Formula & Space group & Functional & Remark & Result \\
\hline
Mn2PtAl & Pmm2 & ML-DFT-r2SCAN & - & highest phonon frequency ω_max 330 cm^-1 \\
YZr7 & Immm & ML-DFT-r2SCAN & probably metallic, and in good metals electrons carry most of the heat & κL,min 0.668 W m⁻¹ K⁻¹ \\